Approximate values from a learned model for real and hypothetical materials (not simulated directly).

Q: What does ML-r2SCAN give for monoclinic FrLiCO₃ [P2₁/c, monoclinic]?
A: The predicted band gap Eg is 4.83 eV.